Estimates for ideal, clean interfaces

We ran ML-r2SCAN+rVV10 on Pnma Pt3Ge2(100) on P-3m1 Sb2Te(0001) and found that its work of interfacial separation is 1.61 J m-2.
We ran ML-r2SCAN+rVV10 on Ce(111) on YTaO4(010) (M′-fergusonite structure) (remark: this method failed a lab check: a work of adhesion's change between two substrates) and found that its work of separation (WoS) is 1.33 J m-2.
We ran ML-r2SCAN+rVV10 on In(110) [I4/mmm] deposited on YNi₂(110) [Fd3̄m] and found that its work of interfacial separation is 2.64 J m-2.
We ran ML-r2SCAN+rVV10 on Ni₃N(0001) [P6₃22] deposited on SrPd₂(111) [Fd3̄m] and found that its work of interfacial separation is 2.48 J m-2.